Approximate values: calculated results with some random noise added.

For a system consisting of I-42d CuAlTe2(110) on P42/mnm GeO2(100), the approximate r²SCAN+rVV10 with HSE06 band edges conduction offset (film less substrate) is 1.79 eV.
Property: conduction offset (film less substrate); system: F$\bar{4}$3m Li$_2$AgSb (110) deposited on Pm$\bar{3}$m KZnF$_3$ (110); approximate r²SCAN+rVV10 with HSE06 band edges value: about 0.75 eV.
The approximate r²SCAN+rVV10 with HSE06 band edges result for the conduction offset (film less substrate) of F$\bar{4}$3m GaN (110) deposited on P2$_1$ Te$_2$O$_5$ (001) is about 0.62 eV.
Approximate r²SCAN+rVV10 with HSE06 band edges predicts the conduction offset (film less substrate) for Fm$\bar{3}$m RbF (100) deposited on P6$_3$/mmc Al$_5$C$_3$N (0001) to be about -0.55 eV.
The approximate r²SCAN+rVV10 with HSE06 band edges result for the conduction offset (film less substrate) of F$\bar{4}$3m ScAuSn (110) deposited on Cc Cu$_2$SnS$_3$ (010) is 0.2 eV.
For a system consisting of Pnnm FeAs$_2$ (010) deposited on Pbam Bi$_2$Al$_4$O$_9$ (010), the approximate r²SCAN+rVV10 with HSE06 band edges conduction offset (film less substrate) is about -1.3 eV.
For the conduction offset (film less substrate) for P21/c SrBiO3(010) on F-43m TiNiSn(110), the approximate r²SCAN+rVV10 with HSE06 band edges value is -0.4 eV.
The conduction offset (film less substrate) that approximate r²SCAN+rVV10 with HSE06 band edges assigns to Pmc2$_1$ AlGaN$_2$ (110) [wurtzite (10-10)] deposited on Fd$\bar{3}$m C (100) is -1.72 eV.
In the case of C2/m BaBiO$_3$ (10$\bar{1}$) deposited on Fd$\bar{3}$m ZnGa$_2$O$_4$ (110), the conduction offset (film less substrate) from approximate r²SCAN+rVV10 with HSE06 band edges is -2.42 eV.
Approximate r²SCAN+rVV10 with HSE06 band edges conduction offset (film less substrate) for Pnma TaVO$_5$ (010) deposited on Fm$\bar{3}$m SrF$_2$ (111): -3.63 eV.
The conduction offset (film less substrate) that approximate r²SCAN+rVV10 with HSE06 band edges assigns to F-43m BeTe(110) on F-43m GaAs(110) is about 0.59 eV.
The predicted conduction offset (film less substrate) for R$\bar{3}$m NaHoS$_2$ (0001) deposited on Fm$\bar{3}$m Mg$_2$Si (111) (remark: 4f levels left out), using approximate r²SCAN+rVV10 with HSE06 band edges, is 0.62 eV.
Question: For P6$_3$mc BeO (11$\bar{2}$0) deposited on R3m GeTe (11$\bar{2}$0), what is the conduction offset (film less substrate) in approximate r²SCAN+rVV10 with HSE06 band edges? Answer: about 5.02 eV.
Approximate r²SCAN+rVV10 with HSE06 band edges | Ibam Ba$_2$ZnAs$_2$ (010) deposited on I4/mmm Ba$_2$ZnN$_2$ (001) | conduction offset (film less substrate) | -0.10 eV
The approximate r²SCAN+rVV10 with HSE06 band edges result for the conduction offset (film less substrate) of Cmc21 Mg2PN3(100) on Pnma YScO3(110) is 0.65 eV.
The conduction offset (film less substrate) obtained with approximate r²SCAN+rVV10 with HSE06 band edges for P4$_2$/mnm MnO$_2$ (110) deposited on P$\bar{4}$m2 InGaSb$_2$ (100) [zincblende (110)] is -0.08 eV.
